Neural-network predictions for real and hypothetical materials:

With ML-r2SCAN+U, we obtain for Sr3Fe2O6 (space group P2/m, monoclinic) (remark: without LO-TO splitting) a highest phonon wavenumber at q = 0 (without LO–TO splitting) of 683 cm-1.

With ML-r2SCAN+rVV10, we obtain for CsMnIn2Br5 (space group I4/mcm, tetragonal) (remark: without LO-TO splitting) a highest phonon wavenumber at q = 0 (without LO–TO splitting) of 224 cm-1.

With ML-DFT-HSE06, we obtain for BaHf2O5 (space group Cm) (remark: without LO-TO splitting) a highest phonon wavenumber at q = 0 (without LO–TO splitting) of 808 cm-1.

Calculations on Na2Y2Ti3O10 (space group R3, rhombohedral) with ML-DFT-r2SCAN (remark: without LO-TO splitting) yield a highest phonon wavenumber at q = 0 (without LO–TO splitting) of 827 cm-1.

With ML-r2SCANh, we obtain for KRbNaGaSb2 (space group Ibam) (remark: without LO-TO splitting) a highest phonon wavenumber at q = 0 (without LO–TO splitting) of 214 cm-1.

With ML-DFT-r2SCAN, we obtain for Cu2CdSiP4 (space group Pc) (remark: without LO-TO splitting) a highest phonon wavenumber at q = 0 (without LO–TO splitting) of 488 cm-1.

With ML-DFT-r2SCAN, we obtain for RbAcS2 (space group R-3m, rhombohedral) (remark: without LO-TO splitting) a highest phonon wavenumber at q = 0 (without LO–TO splitting) of 239 cm-1.

Calculations on KMn2P4O13 (space group Ibam, orthorhombic) with ML-r2SCAN+U (remark: without LO-TO splitting) yield a highest phonon wavenumber at q = 0 (without LO–TO splitting) of 1220 cm-1.

With ML-r2SCAN+U+rVV10, we obtain for Ni5OF8 (space group Immm) (remark: without LO-TO splitting) a highest phonon wavenumber at q = 0 (without LO–TO splitting) of 591 cm-1.

Calculations on BaCa2TeO6 (space group P6_3, hexagonal) with ML-DFT-r2SCAN (remark: without LO-TO splitting) yield a highest phonon wavenumber at q = 0 (without LO–TO splitting) of 718 cm-1.

With ML-PBE0, we obtain for Sc2CrO6 (space group P4_2/mnm, tetragonal) (remark: without LO-TO splitting) a highest phonon wavenumber at q = 0 (without LO–TO splitting) of 792 cm-1.

Calculations on Mg4Ti9Ni4Bi4 (space group Cmmm, orthorhombic) with ML-DFT-r2SCAN (remark: without LO-TO splitting) yield a highest phonon wavenumber at q = 0 (without LO–TO splitting) of 344 cm-1.

With ML-r2SCAN+rVV10, we obtain for Sc3Co2BiS9 (space group P-43m, cubic) (remark: without LO-TO splitting) a highest phonon wavenumber at q = 0 (without LO–TO splitting) of 377 cm-1.

Calculations on K3TlS3 (space group C2/m, monoclinic) with ML-DFT-r2SCAN (remark: without LO-TO splitting) yield a highest phonon wavenumber at q = 0 (without LO–TO splitting) of 319 cm-1.

With ML-DFT-r2SCAN, we obtain for GaAl(NdO3)2 (space group R-3, rhombohedral) (remark: without LO-TO splitting) a highest phonon wavenumber at q = 0 (without LO–TO splitting) of 739 cm-1.

Calculations on Ba5Pd2Ag (space group Pc, monoclinic) with ML-DFT-r2SCAN (remark: without LO-TO splitting) yield a highest phonon wavenumber at q = 0 (without LO–TO splitting) of 124 cm-1.

Calculations on Zr2Ni2GaBi (space group I-42d) with ML-DFT-r2SCAN (remark: without LO-TO splitting) yield a highest phonon wavenumber at q = 0 (without LO–TO splitting) of 249 cm-1.

With ML-r2SCAN+U, we obtain for Al2V2O7 (space group C2/c, monoclinic) (remark: without LO-TO splitting) a highest phonon wavenumber at q = 0 (without LO–TO splitting) of 950 cm-1.

With ML-r2SCAN+U, we obtain for CaV2O6 (space group P2_1, monoclinic) (remark: without LO-TO splitting) a highest phonon wavenumber at q = 0 (without LO–TO splitting) of 974 cm-1.

Calculations on PtMgBiF7 (space group P2_1/c, monoclinic) with ML-r2SCAN+U (remark: without LO-TO splitting) yield a highest phonon wavenumber at q = 0 (without LO–TO splitting) of 557 cm-1.

With ML-r2SCAN+rVV10, we obtain for CaBi2Se4 (space group R-3m, rhombohedral) (remark: without LO-TO splitting) a highest phonon wavenumber at q = 0 (without LO–TO splitting) of 230 cm-1.

Calculations on La10Mo3O24 (space group Pmmn, orthorhombic) with ML-DFT-r2SCAN (remark: without LO-TO splitting) yield a highest phonon wavenumber at q = 0 (without LO–TO splitting) of 844 cm-1.

With ML-r2SCAN+rVV10, we obtain for NbOCl3 (space group P-42_1m, tetragonal) (remark: without LO-TO splitting) a highest phonon wavenumber at q = 0 (without LO–TO splitting) of 718 cm-1.

Calculations on Ba3CaZn4Si6 (space group C2/m, monoclinic) with ML-DFT-r2SCAN (remark: without LO-TO splitting) yield a highest phonon wavenumber at q = 0 (without LO–TO splitting) of 393 cm-1.

Calculations on ZrTiO3 (space group R-3c, rhombohedral) with ML-DFT-r2SCAN (remark: without LO-TO splitting) yield a highest phonon wavenumber at q = 0 (without LO–TO splitting) of 639 cm-1.

With ML-DFT-r2SCAN, we obtain for SbAs (space group P2/m) (remark: without LO-TO splitting) a highest phonon wavenumber at q = 0 (without LO–TO splitting) of 207 cm-1.

Calculations on CdCa3O4 (space group Pmn21) with ML-DFT-r2SCAN (remark: without LO-TO splitting) yield a highest phonon wavenumber at q = 0 (without LO–TO splitting) of 514 cm-1.

Calculations on Sr6AsS4 (space group Cmcm) with ML-r2SCAN+rVV10 (remark: without LO-TO splitting) yield a highest phonon wavenumber at q = 0 (without LO–TO splitting) of 271 cm-1.

Calculations on Ba2ZnRhO6 (space group Fm-3m, cubic) with ML-DFT-r2SCAN (remark: without LO-TO splitting) yield a highest phonon wavenumber at q = 0 (without LO–TO splitting) of 682 cm-1.

Calculations on SrO2 (space group I4/mcm, tetragonal) with ML-r2SCAN+rVV10 (remark: without LO-TO splitting) yield a highest phonon wavenumber at q = 0 (without LO–TO splitting) of 902 cm-1.

Calculations on FrRb7CaMg7H24 (space group C2/m, monoclinic) with ML-DFT-r2SCAN (remark: without LO-TO splitting) yield a highest phonon wavenumber at q = 0 (without LO–TO splitting) of 1405 cm-1.

With ML-r2SCAN+U, we obtain for ZrTlZnGeIrO10 (space group P-1, triclinic) (remark: without LO-TO splitting) a highest phonon wavenumber at q = 0 (without LO–TO splitting) of 790 cm-1.